1. RbFe₂GePO₇(2 1 1) surface in No. 227, from the bulk band edges: ML-HSE IP 5.30 eV
2. RaNdFe₂O₅ in No. 123: ML-r2SCAN+U hole eff. mass 2.13 mₑ
3. Y₅Ni₂ in No. 15: ML-r²SCAN free-carrier plasma frequency 1.75 eV
4. CaCd₂Sb₂(101̄2) surface in No. 164: ML-r²SCAN surface energy per unit area 0.46 J m-2
5. Ca₃ScIn₁₂ in No. 123: ML-r2SCAN, quasi-harmonic to first order α_V/3 at room temperature (r2SCAN) 20.5 10⁻⁶/K
6. amorphous Al56Ti26La18 oxide: ML-r2SCAN with HSE06's shift (remark: a learned potential made the glass; this method failed a lab check) estimated Tauc bandgap E_g 4.53 eV
7. As5Pd3Rh2S20 in I4/mmm: ML-r2SCAN+rVV10 free-carrier plasma frequency 1.32 eV
8. C14H8Br2N2O2P in P-1: ML-HSE estimated energy band gap 2.53 eV
9. Si₀.₆₈B₀.₂₃Sr₀.₀₉O₁.₈ glass: ML-r2SCAN+rVV10 (remark: a learned potential made the glass) formation energy E_f -2.91 eV atom⁻¹
10. 4H-SiC covered by a-Zr₀.₇Sn₀.₃O₂: ML-r2SCAN with hybrid band edges (remark: a learned potential made the glass; this method failed a lab check) conduction band discontinuity (insulator relative to the semiconductor) -0.29 eV
11. Sc₃CNCl₂ in No. 160: ML-r2SCAN+rVV10 m_e* 0.65 mₑ
12. Sr2Zn4NiMo in P42/mnm: ML-r²SCAN ΔH_f -0.09 eV atom⁻¹
13. Ir(111) coating on C-terminated ζ-Fe2N-type W₂C(110): ML-r2SCAN+rVV10 (remark: this method failed a lab check) work of interfacial separation per unit area 3.95 J m-2
14. In₂AsP(001)–RuO₂ interface: ML-r2SCAN with HSE06 band edges (remark: this method failed a lab check) n-type Schottky barrier height 0.05 eV
15. AgCd₂GaO₄(0 0 1) surface in No. 121, from the bulk band edges: ML-r²SCAN IP 5.16 eV
16. amorphous Al75Co17Au8 oxide: ML-r2SCAN+rVV10 (remark: a learned potential made the glass) ρ 4.14 g/cm³
17. LaYB₂O₆ in No. 80: ML-r²SCAN estimated energy band gap 5.26 eV
18. rhombohedral ZnSnF₆(011̄2) deposited on tetragonal Ca₄As₂O(101): ML-r2SCAN+rVV10 with HSE06 band edges valence band offset (film relative to the substrate) -5.69 eV
19. Mg2CdHg2O5 in Imm2: ML-r2SCAN+rVV10 hole eff. mass 1.60 mₑ
20. lutetium zirconium boron oxynitride glass (Lu₀.₅₃Zr₀.₃₅B₀.₁₂O₁.₅₅₂N₀.₀₈₂): ML-r2SCAN with HSE06's shift (remark: a learned potential made the glass; this method failed a lab check) estimated Tauc bandgap E_g 4.52 eV
21. AgBaS in No. 62: ML-r²SCAN free-carrier plasma frequency 1.98 eV
22. amorphous Li22Se78: ML-r2SCAN+rVV10 (remark: a learned potential made the glass) formation energy E_f -0.21 eV atom⁻¹
23. Si(110)–VH₂ interface: ML-r2SCAN with HSE06 band edges (remark: this method failed a lab check) n-type Schottky barrier height 0.36 eV
24. Sr₃ZrO₅ in No. 81: ML-HSE hole eff. mass 4.5 mₑ